Estimates from a network trained on simulations for possibly hypothetical materials (not simulated directly).

formula & space group & method & estimated band gap [eV] \\
\hline
Bi$_2$SeS$_2$ & P3m1 & ML-HSE06 & 1.27 \\
CaSc$_2$F$_{10}$ & C2/m & ML-PBE0 & 6.16 \\
Sr$_6$Ga$_2$TeBr$_6$O$_{27}$ & P1 & ML-HSE06 & 4.63 \\
Cs2HgSnSe4 & P42/mcm & ML-HSE06 & 2.25 \\
KRb7Sr4Ca4Br24 & Immm & ML-HSE06 & 5.47 \\
Ag$_{13}$Sb$_2$ & P-1 & ML-HSE06 & 0.00 \\
CsNaPbCl6 & P312 & ML-HSE06 & 3.05 \\
ZnGaPS & Pmn2$_1$ & ML-DD-r2SCANH & 2.98 \\
Sr3Re2O7 & Cmcm & ML-HSE06 & 2.35 \\
K$_2$Na$_9$LiAl$_2$As$_6$ & P-1 & ML-GW (G₀W₀@r2SCAN) & 1.77 \\
Cd$_5$S$_4$Se & I-4 & ML-DD-RSH-CAM with spin-orbit coupling & 2.51 \\
Ca$_3$IrO$_5$ & C2/m & ML-HSE06 & 1.12 \\
Fe$_{13}$Si$_4$ & Pbam & ML-HSE06 & 0.00 \\
C$_{17}$H$_{13}$N$_3$O$_2$S & P-1 & ML-HSE06 & 3.15 \\
Mg$_3$Zr$_2$TiP$_6$ & C2/m & ML-HSE06 & 0.00 \\
Eu$_3$Hf$_3$Sb$_4$ & C2/m & ML-HSE06 & 0.00 \\